{"formula": "Fr2CaZn6P4H2O19", "sg": "P-1", "xc": "ML-r2SCAN", "predicted band gap [eV]": 4.19}
{"formula": "Ca2VO(PO4)2", "sg": "P-1, No. 2", "xc": "ML-r2SCAN", "predicted band gap [eV]": 1.11}
{"formula": "Ag5AuTe4", "sg": "C2/m", "xc": "ML-r²SCAN+rVV10", "predicted band gap [eV]": 0.00}
{"formula": "Cu(Mo5H3O2N2)(N3)", "sg": "C2/c, No. 15", "xc": "ML-r²SCAN+rVV10", "predicted band gap [eV]": 0.00}